Surrogate-model predictions for possibly hypothetical materials (not simulated directly):

formula; symmetry; case; method; result
Pt3Ti2Hf3(0001) surface; P63/mcm, no. 193; -; ML-RPBE; adsorption energy of O by RPBE -2.96 eV
InPtGd(11-21) surface; P-62m, no. 189; -; ML-RPBE; adsorption energy of CH3 by RPBE 0.77 eV
NiNb3(1 1 0) surface; Fm-3m, no. 225; -; ML-RPBE; adsorption energy of OH by RPBE -1.51 eV
InSc2P(1 1 0) surface; Fm-3m, no. 225; -; ML-RPBE; adsorption energy of O by RPBE -1.85 eV
Mn2Ca2Si2C(2 0 -1) surface; C2/m, no. 12; -; ML-RPBE; adsorption energy of OH by RPBE -1.44 eV
Be3V2Si(1 1 0) surface; P4332, no. 212; -; an ML model of the study of adsorption in HSE06+D4 (starting from r2SCAN's structures); adsorption energy of F by HSE06+D4 -2.20 eV
Li5Ta12N20; C2/m; (001) surface; an ML model of the study of adsorption in HSE06 (starting from r2SCAN's structures); adsorption energy of OH by HSE06 -0.64 eV
TaYO4(0 1 0) surface; P2/c, no. 13; -; an ML model of the study of adsorption in HSE06+D4 (starting from r2SCAN's structures); adsorption energy of OH by HSE06+D4 2.12 eV
InCuTm(11-21) surface; P-62m, no. 189; -; ML-RPBE; adsorption energy of S by RPBE -2.67 eV
PdSc2Ge3(0001) surface; P63/mmc, no. 194; -; ML-RPBE; adsorption energy of H by RPBE -0.15 eV
Re2NaRbO8(1 1 1) surface; C2/m, no. 12; -; an ML model of the study of adsorption in HSE06+D4 (starting from r2SCAN's structures); adsorption energy of H by HSE06+D4 0.68 eV
Ga2Ru5Dy(1 1 4) surface; I4/mmm, no. 139; -; ML-RPBE; adsorption energy of O by RPBE -0.63 eV
BiMg3N(20-21) surface; P63/mmc, no. 194; -; ML-RPBE; adsorption energy of CH3 by RPBE 0.49 eV
CoFe4B3(1 0 0) surface; I-43m, no. 217; -; an ML model of the study of adsorption in HSE06 (starting from r2SCAN's structures); adsorption energy of OH by HSE06 -0.81 eV
Si2Te; I4/mmm; (001) surface; an ML model of the study of adsorption in HSE06+D4 (starting from r2SCAN's structures); adsorption energy of C by HSE06+D4 4.08 eV
Pd9ScCa2(1 1 2) surface; P4/mmm, no. 123; -; ML-DFT-r2SCAN; adsorption energy of CO by r2SCAN -2.27 eV
Ta8V8C7N; P4/nmm; (001) surface; an ML model of the study of adsorption in HSE06 (starting from r2SCAN's structures); adsorption energy of F by HSE06 -1.03 eV
ZnHgCa2S4(1 1 0) surface; I-4, no. 82; -; ML-RPBE; adsorption energy of OH by RPBE 0.75 eV
Co3Ru; Pm-3m; (110) surface; ML-RPBE; adsorption energy of CO by RPBE -1.64 eV
Pt4CuSi4(2 1 0) surface; I422, no. 97; -; ML-RPBE; adsorption energy of CH3 by RPBE 0.12 eV
InCdAsS(11-20) surface; R3m, no. 160; -; ML-DFT-r2SCAN; adsorption energy of N by r2SCAN 1.77 eV
Re4FeAl3; I4/mcm; (001) surface; ML-RPBE; adsorption energy of C by RPBE 1.38 eV
NbFeRh6; I-4m2; (001) surface; ML-DFT-r2SCAN; adsorption energy of O by r2SCAN -0.36 eV
PdSr3As4(0 1 0) surface; Immm, no. 71; -; ML-RPBE; adsorption energy of OH by RPBE -0.88 eV